Crystal & Space group & Functional & Plasma frequency [eV] \\
\hline
PtRuCoTa & Pmmm & ML-r²SCAN & 4.2 \\
Zr24V3MoRh4 & P42/mmc & ML-r²SCAN & 2.0 \\
FeCr$_{3}$Ta$_{4}$ & Pmmm & ML-r²SCAN & 4.9 \\
Al$_{12}$Ag$_{7}$In$_{2}$ & P-3 & ML-r²SCAN & 5.4 \\